Q: What does ML-r²SCAN+rVV10 give for K3Po2Te (P-62m)?
A: The imaginary part of the interband dielectric function at 0.75 eV is 0.113.

Task: estimate the ML-r²SCAN+rVV10 result for Br3Te2S2 (C2/m).
Answer: imaginary part of the interband dielectric function at 0.75 eV 2.51

Task: estimate the ML-r²SCAN result for MgIrAl (Fddd).
Answer: imaginary part of the interband dielectric function at 0.75 eV 36.6

Q: What does ML-r²SCAN give for Sc2HfIn9 (P4/mmm)?
A: The imaginary part of the interband dielectric function at 0.75 eV is 42.5.

Task: estimate the ML-r²SCAN result for ScY2Al2 (P4/mbm).
Answer: imaginary part of the interband dielectric function at 0.75 eV 47.6

Q: What does ML-r²SCAN give for Sr2GaPd3 (Cm)?
A: The imaginary part of the interband dielectric function at 0.75 eV is 38.1.

Task: estimate the ML-r²SCAN result for YInGa3Pd15Au2 (P-62m).
Answer: imaginary part of the interband dielectric function at 0.75 eV 48.4

Q: What does ML-r²SCAN give for KCa2Au4 (I4/mmm)?
A: The imaginary part of the interband dielectric function at 0.75 eV is 15.5.